# Machine-learning estimates

ML-r²SCAN predicts that the (10-10) surface plane of hexagonal Nd4MnOSe6 (space group P6_3mc, hexagonal) (remark: 4f levels left out) has an IP of 5.39 eV. ML-r²SCAN predicts that a neutral Mo-site vacancy (VMo) in tetragonal MoMnIr6 (space group P4/mmm, tetragonal) (Mo-rich) has a defect formation enthalpy ΔHf of 2.98 eV. ML-r2SCAN+rVV10 with HSE06 band edges predicts that K(110) on top of BeAl2O4(100) has an Ec − EF at the interface of 3.82 eV. ML-r2SCAN+rVV10 with HSE06 band edges predicts that Sb(0001) on BeAl2O4(101) (olivine structure) has an Ec − EF at the interface of 5.20 eV. ML-r2SCAN+rVV10 predicts that NiAl(110) on top of YAlO3(001) (remark: this method failed a lab check) has a W_sep of 1.48 J/m². ML-HSE06 + SOC gives the InxGa1−xN (x = 0.125)/InxAl1−xN (x = 0.25) heterojunction grown on AlN(0001) (remark: this method failed a lab check) a ΔEv (In0.125Ga0.875N relative to In0.25Al0.75N) of 0.35 eV. ML-r2SCAN+rVV10 with HSE06 band edges predicts that cubic BaSe(100) deposited on triclinic HfZrO4(001) [baddeleyite (001)] has a ΔEv (BaSe relative to HfZrO4) of 2.19 eV. ML-r2SCAN and r2SCAN+rVV10 gives monoclinic In3PTeSe2 (space group Cm, monoclinic) a static dielectric constant κ of 12.3. ML-r²SCAN gives monoclinic La2CuMg2 (space group C2/m, monoclinic) an estimated energy band gap of 0.00 eV. ML-r2SCAN with hybrid band edges predicts that the InGaP2/a-Nd0.8Hf0.2O0.97N0.42 interface (remark: a learned potential made the glass; this method failed a lab check; 4f levels left out) has a conduction band offset (Nd0.8Hf0.2O0.97N0.42 relative to InGaP2) of 1.15 eV. ML-r²SCAN predicts that the (11-20) surface of In5As3Se3 (space group P31m) has an IP of 5.53 eV. ML-r2SCAN+rVV10 gives a-La2O3–Y2O3 (65 mol% La2O3, 35 mol% Y2O3) (remark: a learned potential made the glass) a ρ of 5.83 g cm⁻³. ML-r²SCAN gives monoclinic Fr2KGdF6 (space group P2_1/c, monoclinic) a static dielectric constant κ of 9.4. ML-HSE06 predicts that the (100) surface plane of cubic Sr3Mg5In2O11 (space group F-43m, cubic) (from the bulk band edges) has an IP of 5.13 eV. ML-r2SCAN+U gives murdochite-type Mg6MnO8 (at 300 K) a κL (isotopically pure) of 17.7 W/(m·K). ML-r²SCAN predicts that tetragonal PtMn2Rh9 (space group P4/mmm, tetragonal) has a shear elastic modulus of 126 GPa.